{"formula": "Bi(0001) coating on Mg-ended KMgF3(001)", "xc": "ML-r2SCAN+rVV10 with HSE06 band edges", "n-SBH [eV]": 4.97}
{"formula": "Sn(100) coating on BeAl2O4(100)", "xc": "ML-r2SCAN+rVV10 with HSE06 band edges", "n-SBH [eV]": 4.97}
{"formula": "Pt(111) coating on Y2O3(110)", "xc": "ML-r2SCAN+rVV10 with HSE06 band edges", "n-SBH [eV]": 3.10}
{"formula": "Na(110) coating on CaMoO4(001)", "xc": "ML-r2SCAN+rVV10 with HSE06 band edges", "n-SBH [eV]": 0.23}
{"formula": "Cd(0001) on KTaO3(110) (cubic perovskite structure)", "xc": "ML-r2SCAN+rVV10 with HSE06 band edges", "n-SBH [eV]": -0.53}
{"formula": "Al3Sc(111) coating on polar orthorhombic hafnia-structured ZrO2(100)", "xc": "ML-r2SCAN+rVV10 with HSE06 band edges", "n-SBH [eV]": 1.16}
{"formula": "Ir(001) on Sc2O3(110) (bixbyite structure)", "xc": "ML-r2SCAN+rVV10 with HSE06 band edges", "n-SBH [eV]": 2.71}
{"formula": "Mo(110) coating on BaO-ended BaZrO3(001)", "xc": "ML-r2SCAN+rVV10 with HSE06 band edges", "n-SBH [eV]": 1.01}
{"formula": "Pt3Sn(111) coating on YVO4(100)", "xc": "ML-r2SCAN+rVV10 with HSE06 band edges", "n-SBH [eV]": 0.66}
{"formula": "Fe(110) on Li3PO4(010) (lithiophosphate structure)", "xc": "ML-r2SCAN+rVV10 with HSE06 band edges", "n-SBH [eV]": 3.86}
{"formula": "NiAl(110) coating on anatase-structured TiO2(001)", "xc": "ML-r2SCAN+rVV10 with HSE06 band edges", "n-SBH [eV]": 0.11}
{"formula": "Nb(110) on CaMoO4(001) (scheelite structure)", "xc": "ML-r2SCAN+rVV10 with HSE06 band edges", "n-SBH [eV]": 0.56}